Estimates from a network trained on simulations for possibly hypothetical materials (not first-principles results)

With ML-r²SCAN, we obtain for hafnium in gold at 900 K a ΔG$_{seg}$ at grain boundaries of -0.15 eV.

Calculations on K2PuZrS6 (P21/c) with ML-r²SCAN+rVV10 yield an effective mass of holes of 1.78 m_0.